Estimated by a model fitted to DFT

2H-WSe2, P substitutional on Se adjacent to Ni in an interstitial position (P_Se–Ni_i) by surrogate HSE -> E_bind (P_Se^-1 + Ni_i^+1 → (P_Se-Ni_i)^0, > 0 is attractive) 0.64 eV
monoclinic ZrO2 (space group P21/c), In substitutional on Zr adjacent to a Mo substitutional on Zr (In_Zr–Mo_Zr) by ML-predicted HSE -> E_bind (n-type limit, EF = Ec, > 0 is attractive) -0.12 eV
monoclinic Ga2O3, Na substitutional on Ga adjacent to Li in an interstitial position (Na_Ga–Li_i) by ML-HSE -> E_bind (Na_Ga^0 + Li_i^+1 → (Na_Ga-Li_i)^+1, > 0 is attractive) 0.59 eV
4H-SiC (space group P63mc), As on C's site next to interstitial N by estimated HSE -> E_bind (EF = Ev + Eg/2, > 0 is attractive) -0.1 eV